Machine-learning estimates, not calculations

{"formula": "monoclinic HfO2", "case": "Mg_Hf-K_i pair", "xc": "surrogate HSE06", "binding energy evaluated at mid-gap [eV]": 1.27}
{"formula": "4H-SiC", "case": "Ca_C-Cl_C complex", "xc": "ML-predicted HSE06", "binding energy (Fermi level at the conduction band's bottom) [eV]": 0.57}
{"formula": "α-Al2O3", "case": "N interstitial, q = -1", "xc": "ML-estimated r2SCAN", "hopping barrier for long-range diffusion [eV]": 1.76}